Compound & Functional & Remark & Valence band offset of GaAs0.875P0.125 with respect to Ge [eV] \\
\hline
GaAsP (12.5% P)/Ge interface on GaAs(110) & ML-HSE06 + spin-orbit coupling & this method failed a lab check & -0.63 \\